Estimated by a model fitted to DFT

SrNiF6 (11-20) (R-3m) on SrCuAs (10-12) (P63/mmc)
functional: ML-estimated r2SCAN+rVV10
work of separation: 2.7 J/m²

Cu2GeTe3 (010) (Imm2) on Mo3Ge (100) (Pm-3n)
functional: ML-estimated r2SCAN+rVV10
work of separation: 2.5 J/m²